Estimated by a model fitted to DFT

Crystal	Space group	Case	Theory	Binding energy (positive if they attract) (Fermi level at the host's own trapped hole's level) [eV]
monoclinic HfO2	P21/c	I on O's site next to Lu on Hf's site	estimated HSE06	1.38